Compound & Space group & Functional & Result \\
\hline
CdGa2SnP4 & I-42m & ML-r²SCAN+rVV10 & predicted V(dE_g/dV) -5.90 eV \\
Rb2Li3InO4 & Pnnm & ML-r²SCAN+rVV10 & Young's modulus E 82 GPa \\
La6N3Se4Cl & Pm & ML-r²SCAN + spin-orbit coupling & spin splitting of the valence band 0.80 meV \\
Co$_2$Te$_2$Mo$_2$O$_9$ & Pmn2$_1$ & ML-r²SCAN+U & lattice vibrational free energy at 100 K 61.1 meV atom⁻¹ \\